Estimates for ideal, clean interfaces

We ran ML-r2SCAN+rVV10 on Fm3̄m Au (111) deposited on Pmc2₁ AlInN₂ (100) [wurtzite (11-20)] (remark: this method failed a lab check: work of separation) and found that its interface separation energy is 1.6 J m⁻².